Output of a DFT surrogate for possibly hypothetical materials (not simulated directly)

Within ML-r2SCAN+rVV10 with HSE06 band edges, BN(0001) (layered boron nitride type) with a Ru(0001) overlayer is found to have an n-type barrier height of 2.90 eV.

Within ML-r2SCAN+rVV10 with HSE06 band edges, orthorhombic perovskite-structured YAlO<sub>3</sub>(001) with a Rh(001) overlayer is found to have an n-type barrier height of 3.89 eV.

Within ML-r2SCAN+rVV10 with HSE06 band edges, scheelite-structured BaWO<sub>4</sub>(001) with a Rh(001) overlayer is found to have an n-type barrier height of 2.35 eV.

Within ML-r2SCAN+rVV10 with HSE06 band edges, bixbyite-structured Sc<sub>2</sub>O<sub>3</sub>(110) with a Ta(110) overlayer is found to have an n-type barrier height of 1.51 eV.

Within ML-r2SCAN+rVV10 with HSE06 band edges, X2 oxyorthosilicate-structured Y<sub>2</sub>SiO<sub>5</sub>(001) with a CuPd(110) overlayer is found to have an n-type barrier height of 3.76 eV.

Within ML-r2SCAN+rVV10 with HSE06 band edges, sinoite-structured Si<sub>2</sub>N<sub>2</sub>O(010) with a Co(0001) overlayer is found to have an n-type barrier height of 4.12 eV.

monoclinic tungsten trioxide-structured WO<sub>3</sub>(−101) with an AgMg(110) overlayer was studied in ML-r2SCAN+rVV10 with HSE06 band edges, where its n-type barrier height equals -0.04 eV.

rhombohedral perovskite-structured LaAlO<sub>3</sub>(10−14) with a Sb(0001) overlayer was studied in ML-r2SCAN+rVV10 with HSE06 band edges, where its n-type barrier height equals 2.03 eV.